# Learned estimates of DFT results for real and hypothetical materials (not calculations)

At the ML-r2SCAN+rVV10 level, the Pb(111)/Al-terminated Ti₂AlC(0001) interface (remark: this method failed a lab check) shows an interface separation energy of 1.23 J m-2. At the ML-r2SCAN+rVV10 level, triclinic K₅Cd₅As₂P₃Br₃₀ (P1̄) shows an E_form of -0.94 eV/atom. According to ML-r2SCAN+rVV10, non-crystalline HfAlOxNy (Hf:Al = 59:41, O:N = 45:55) (remark: a learned potential made the glass) has a material density of 7.76 g cm⁻³. At the ML-r2SCAN+rVV10 level, a cubic Li₂S(111)/cubic TaN(100) stack (remark: this method failed a lab check) shows a work of separation per unit area of 0.72 J m-2. According to ML-r²SCAN, rhombohedral Ag₃VSeS₃ (R3m) has an ε∞ of 5.52. According to ML-HSE06, cubic Cs₂NaMoBr₆ (Fm3̄m) has a predicted energy band gap of 3.12 eV. At the ML-r2SCAN+rVV10 level, triclinic C₁₄H₁₃N₃OS (P1̄) shows a predicted energy band gap of 2.70 eV. At the ML-DD-r2SCANH with spin-orbit coupling level, AgAl5S8 (P-1) shows a predicted energy band gap of 3.18 eV. At the ML-r²SCAN level, dilute-limit Pd incorporation in hexagonal Ru (P6₃/mmc) shows a solution enthalpy referenced to the pure solute element of 0.72 eV. According to ML-r²SCAN, a crystalline MoTiN₂ electrode on a-HfSiO₄, with 2 interfacial O atoms per nm² (remark: a learned potential made the glass; this method failed a lab check) has an effective workfunction Φ_eff of 4.88 eV. According to ML-PBEsol, Po3PdCo4 (I4/mmm) has a bulk resistivity at room temperature of 48 micro-ohm cm. According to ML-HSE06, the N_{O} defect in orthorhombic MgGa₂O₄ (Imma) (remark: further charges may be stable) has a trap level Et − Ev (+/0) of 1.19 eV.